Compound, Space group, System, Theory, Remark, Result
Y₄Sn₂GeSe₁₀ (100) surface, "Pnma, orthorhombic", from the bulk band edges, ML-HSE06, -, VBM depth below vacuum 5.35 eV
C₁₀H₁₇N₃O₄, "P2₁, monoclinic", -, ML-HSE06, without LO-TO splitting, highest phonon wavenumber at q = 0 (without LO–TO splitting) 3390 1/cm